Rough figures, taken from calculations and perturbed at random

With approximate HSE, we obtain for W_Hf-H_i in m-hafnium oxide (remark: some electrons of W_Hf–H_i(-2) may be the host's own) a transition level above valence band (-1/-2) of 5.29 eV.